Machine-learning estimates, not calculations

Compound & Symmetry & System & Theory & Remark & Result \\
\hline
zinc-blende SiGe & - & Sn_Ge-Fe_i complex, an ordered alloy & ML-HSE06 & - & reaction energy gain for Sn_Ge(0) + Fe_i(+1) → Sn_Ge–Fe_i(+1) 0.09 eV \\
wurtzite AlN & - & Ge at an Al site next to Lu in place of one Al atom & surrogate HSE06 & - & binding energy (positive if they attract) (Ge_Al(+1) + Lu_Al(0) → Ge_Al–Lu_Al(+1)) 0.02 eV \\
germanium & - & B_Ge substitution next to a Ge_i interstitial & ML-estimated HSE06 & - & binding energy of the -1 complex 0.63 eV \\
rutile SnO2 & - & Al on Sn's site next to interstitial Cr & ML-estimated HSE06 & - & binding energy (positive if they attract) (between neutral defects) 3 eV \\
monoclinic ZrO2 & - & complex of substitutional Sn on the Zr sublattice and a Fe atom at an interstitial site & surrogate HSE06 & shallow levels aren't counted & ε(+1/0) referenced to the valence band edge 3.65 eV \\
InP & F-43m & Lu on interstitial sites in the +1 charge state, zinc-blende & surrogate HSE06 & - & migration barrier 1.31 eV \\
zinc-blende ZnSe & - & interstitial F atom adjacent to one Li atom in place of a host Zn atom & ML-estimated HSE06 & - & pair binding energy for a Fermi level at mid-gap -0.2 eV \\
Hf0.5Zr0.5O2 in hafnia's polar orthorhombic form, with Hf and Zr in alternate (001) planes & - & single In atom replacing Zr and the W_Hf substitutional defect side by side & surrogate HSE06 & shallow levels aren't counted & +2/+1 level relative to the VBM 0.36 eV \\
alpha-quartz GeO2 & - & W on Ge's site next to interstitial Cu & ML-HSE06 & - & Fermi-level-dependent binding energy at the conduction band's bottom 0.93 eV \\
zinc-blende AlAs & F-43m & Sc on Al's site next to Zr on Al's site & ML-HSE06 & - & equilibrium binding energy at mid-gap 0.08 eV \\
α-Al2O3 & - & Si on Al's site next to interstitial Cl & ML-estimated HSE06 & - & complex binding energy with E_F at the conduction band's bottom 0.42 eV \\
3C-SiC & - & S_C-Co_i pair & ML-estimated HSE06 & shallow levels aren't counted & thermodynamic +2/+1 level above the valence band 1.93 eV \\
monoclinic gallium(III) oxide & - & complex formed by a vanadium interstitial defect and a Li interstitial defect & ML-HSE06 & - & E$_{bind}$ (neutral defects, isolated defects minus complex) 0.26 eV \\
CuAu-I ordered InGaAs2 & - & K interstitial immediately neighbouring the Ca-on-Ga substitution, an ordered alloy & ML-HSE06 & - & fixed-charge binding energy for Ca_Ga(-1) + K_i(+1) → Ca_Ga–K_i(0) 0.41 eV \\
α-quartz SiO2 & P3221 & interstitial Li next to interstitial Li & ML-estimated HSE06 & - & binding energy (positive if they attract) (Li_i(+1) + Li_i(+1) → Li_i–Li_i(+2)) -1.17 eV \\
zinc-blende GaSb & - & diffusing Au interstitials with charge +1 & estimated r2SCAN & - & migration barrier 0.32 eV \\
Ta & Im-3m & F on the Ta site paired with a Ta vacancy, bcc & ML-r2SCAN & - & activation energy for migration 1.12 eV \\
hexagonal La2O3 & - & one Si atom in place of a host La atom in the first coordination shell of a single P atom replacing La & ML-estimated HSE06 & - & binding energy (positive if they attract) (P_La(0) + Si_La(+1) → P_La–Si_La(+1)) 0.81 eV \\
β-Si3N4 & - & nearest-neighbour pair of one Ta atom in place of a host Si atom and the Al-on-Si substitution & ML-predicted HSE06 & - & binding energy (positive if they attract) (Al_Si(0) + Ta_Si(+1) → Al_Si–Ta_Si(+1)) 0.11 eV \\
wurtzite GaN & - & Br on N's site next to Sn on Ga's site & surrogate HSE06 & - & pair binding energy for a Fermi level at the conduction band's bottom 0.17 eV \\
HfSiO$_{4}$ & I4$_{1}$/amd, #141 & vanadium hopping between interstitial positions, zircon-type, 1+ charge state & ML-predicted DFT-r2SCAN & - & migration barrier 0.99 eV \\
diamond cubic Si & Fd-3m & single Bi atom replacing Si directly beside one Al atom in place of a host Si atom & ML-HSE06 & - & binding energy with the Fermi level at the conduction band's bottom 0.64 eV \\
crystalline InGaZnO4, with Ga and Zn ordered in rows & - & Mn occupying one Zn site next to Ta substituting for Ga & ML-HSE06 & - & binding energy evaluated at mid-gap 0.1 eV \\
bixbyite Y2O3 & - & calcium substituting for yttrium next to a K_i interstitial & surrogate HSE06 & - & binding energy with pair and constituents neutral 5.38 eV \\